Machine-learning estimates for materials that may not exist

With ML-DFT (r2SCAN), we obtain for Ba8Sn2Sb (C2/m) a largest principal value of ω_p of 1.4 eV. With ML-DFT (r2SCAN), we obtain for KRbCN2 (Cm) a density ρ of 2.7 g cm⁻³. With ML-DFT (r2SCAN), we obtain for Hf2RuAl8 (No. 123) a cohesion energy calculated with SO coupling of 4.8 eV/atom. With ML-r2SCAN+U+rVV10, we obtain for K2NiPuO6 (No. 139) a vibrational Helmholtz free energy at 100 K of 51 meV atom⁻¹. Calculations on TlInO2 (No. 194) with ML-DFT (r2SCAN) yield an E_g (r2SCAN, no SOC) of 1.0 eV. Calculations on Zn2Sr3P2 (No. 25) with ML-r2SCAN+rVV10 yield an average volume per atom of 26 Å^3/atom. Calculations on K2Fe2Co3F14 (No. 9) (at 300 kelvin) with ML-r2SCAN+U yield a heat-capacity-weighted relative anharmonic linewidth (% of phonon frequency) of 6.0. With ML-r2SCAN+rVV10 shifted to the HSE06 gap, we obtain for K2NaNdBr6 (No. 225) a photon energy at which the direct absorption coefficient reaches 1 μm⁻¹ of 5.5 eV. With ML-DFT (r2SCAN), we obtain for CrYPt2 (No. 31) a 650 nm reflectance of 55 %. With ML-DFT (r2SCAN), we obtain for Au2HgIn2S5 (No. 8) a single-crystal elastic constant C13 of 33 GPa. Calculations on NaLiNb2S4 (No. 164) with ML-DFT (r2SCAN) yield a frequency of the highest longitudinal optical (LO) mode at the Γ point of 437 cm^-1. With ML-DFT (r2SCAN), we obtain for NiNbF6 (No. 12) a magnetic polarization J of 0.04 T.